Values estimated by a neural network for known or invented materials

crystal; symmetry; case; functional; remark; result
Sr(111) in contact with Mg-terminated KMgF3(001); -; -; ML-r2SCAN+rVV10 with HSE06 band edges; -; Schottky barrier to the conduction band 2.0 eV
AgAl(SeO3)2; Pna21, orthorhombic; -; ML-r²SCAN; without LO-TO splitting; highest phonon wavenumber at q = 0 (without LO–TO splitting) 884 cm-1
CsAsO2 (caesium metaarsenite); Cc, monoclinic; -; ML-r²SCAN; -; electronic dielectric permittivity εel (r2SCAN meta-GGA) 2.9
CaSc2Ga4Fe2Cu5O15; P-6m2, hexagonal; -; ML-r2SCAN+U; -; K0 163 GPa
SrCoSb2; P21/m, monoclinic; -; ML-r²SCAN; -; electrical resistivity at 300 K 51 μΩ·cm
F-43m TbNiSb(110) on Pnma BaV2Se6(001), fit 2; -; -; ML-r2SCAN+rVV10 with HSE06 band edges; 4f levels left out; valence band lineup (TbNiSb measured from BaV2Se6) 0.8 eV
FeGe2Rh; P4/mmm; neutral Fe vacancy, Fe-rich; ML-r²SCAN; -; E_form -0.4 eV
Zr22N23; P-3, trigonal; -; ML-r²SCAN; -; formation energy -1.9 eV per atom
Ba2HfBe13Cu3; Pm-3; Cu migration by the vacancy mechanism, path: the easiest; ML-r2SCAN on a learned potential's paths; -; migration barrier 1.7 eV
Y3Mg2Ti2AlF24; Cm, monoclinic; -; ML-r²SCAN; -; electronic dielectric permittivity εel (r2SCAN meta-GGA) 2.1
NaUTiO5; C2/c; -; ML-r2SCAN+U; -; G 35 GPa
Sc4FeC2Sb; P-6m2, hexagonal; -; ML-HSE06; -; estimated E_gap 0.0 eV
Cd2Si; Fm-3m, cubic; -; ML-HSEsol; -; clamped-ion dielectric permittivity ε(∞) 17
single-layer MoSSe (Se side down)/IrTe2; -; -; ML-r2SCAN+rVV10; -; rigid work of separation 0.3 J/m²
Zr8ON2; C2/m; -; ML-r²SCAN; -; K0 142 GPa
C7H13CoN12; P-1, triclinic; -; ML-HSE06; -; clamped-ion dielectric permittivity ε(∞) 2.8
Ga2O3; C2/m; (311) surface, from the bulk band edges; ML-HSE06; -; ionisation energy 8.8 eV
Ca6SiO8; Fm-3m; -; ML-r²SCAN; -; formation energy -3.1 eV per atom
CuAu(101) in contact with LaGaO3(010); -; -; ML-r2SCAN+rVV10; this method failed a lab check; ideal work of separation 1.7 J/m²
Fe2AlC; P63/mmc, hexagonal; -; ML-r²SCAN; -; estimated E_gap 0.0 eV
amorphous SiO2/HfO2 with an oxide layer of 50% Lu and 50% Pa; -; -; ML-r²SCAN; "a learned potential made the glass; this method failed a lab check; the HfO2 is largely crystalline"; Vth shift -0.09 V
single-layer SnSe/Co(0001); -; -; ML-r2SCAN+rVV10 with HSE06 band edges; this method failed a lab check; Schottky barrier to the conduction band 0.7 eV
Pt9Si; C2/m, monoclinic; -; ML-r²SCAN; -; K0 256 GPa
amorphous In0.58Hf0.42O1.71; -; -; ML-r²SCAN; a learned potential made the glass; low-frequency dielectric constant 18